Values estimated by a neural network for materials that may not exist:

ML-r2SCAN+rVV10 run on glassy S82In18 (remark: a learned potential made the glass) finished: CN_avg = 3
ML-r2SCAN+rVV10 and r2SCAN run on C14H8N2S2 (P21/c) finished: total infrared intensity = 1807 km/mol
ML-r2SCAN run on Sn3PtZn2 (P-3m1) finished: longitudinal wave velocity = 3.6 km s⁻¹
ML-r2SCAN+rVV10 run on Cu(111) on BaF2(110) (fluorite structure) finished: interfacial separation = 2.5 Å
ML-r2SCAN+rVV10 run on Na9Tl3Br8Cl4 (P-3c1) finished: E_coh = 3.1 eV/atom
ML-r2SCAN run on LaOsAs (P-62m) finished: formation energy with SOC = -0.7 eV/atom
ML-r2SCAN run on SnSiCl6 (R-3), at 300 K finished: frequency at 90% cumulative lattice thermal conductivity = 144 1/cm
ML-r2SCAN run on Si4Cu3Mg (Pmm2) finished: wavelength of the dip in reflectivity = 551 nm
ML-r2SCAN+rVV10 and r2SCAN run on Sr3GeTe (Imma) finished: electron-polaron mass m_pol = 0.34 m_0
ML-r2SCAN run on ThHg2Sn (I4/mmm) finished: ε2^inter(1.25 eV) = 37
ML-r2SCAN+rVV10 run on trigonal Ni2In3(01-11) on top of rhombohedral RbHoSe2(10-14) finished: interfacial dipole energy = 1.1 eV
ML-r2SCAN run on Sr5GeGa6 (Immm) finished: spectral reflectance R(λ) at 450 nm = 48 %